Estimated by a model fitted to DFT

Calculations on Y5Ge3(0001) on an AlSb(111)A substrate with ML-r2SCAN+rVV10 (remark: this method failed a lab check: work of separation) yield an interfacial work of separation of 2.14 J/m2.

With ML-r2SCAN+rVV10, we obtain for Ag2O(110) on a LaSF(001) substrate an interfacial work of separation of 1.16 J/m2.

With ML-r2SCAN+rVV10, we obtain for TiC(100) on a V8N(110) substrate an interfacial work of separation of 4.06 J/m2.

Calculations on Ru5Si3(010) on a Ca2Ge(001) substrate with ML-r2SCAN+rVV10 (remark: this method failed a lab check: work of separation) yield an interfacial work of separation of 2.43 J/m2.

With ML-r2SCAN+rVV10, we obtain for Fm-3m Al(110) on I-43d Cu15Si4(110) an interfacial work of separation of 2.94 J/m2.

Calculations on V3Ge(110) on a SrHg(100) substrate with ML-r2SCAN+rVV10 yield an interfacial work of separation of 2.62 J/m2.

Calculations on ZrMo2(110) on a La2Si2O7(011) substrate with ML-r2SCAN+rVV10 (remark: this method failed a lab check: work of separation) yield an interfacial work of separation of 1.66 J/m2.

With ML-r2SCAN+rVV10, we obtain for LaH2(110) on an AgCuS(010) substrate (remark: this method failed a lab check: work of separation) an interfacial work of separation of 1.51 J/m2.

Calculations on cubic GeTe(100) on a TlBr(100) substrate with ML-r2SCAN+rVV10 yield an interfacial work of separation of 0.23 J/m2.

With ML-r2SCAN+rVV10, we obtain for ZnTe(110) on a Cu3VS4(110) substrate an interfacial work of separation of 0.64 J/m2.

With ML-r2SCAN+rVV10, we obtain for Fm-3m Pt(110) on Pm-3m ZrRu(110) an interfacial work of separation of 4.94 J/m2.

Calculations on Cmcm HfSi2(010) on F-43m BN(111)A with ML-r2SCAN+rVV10 (remark: this method failed a lab check: work of separation) yield an interfacial work of separation of 3.11 J/m2.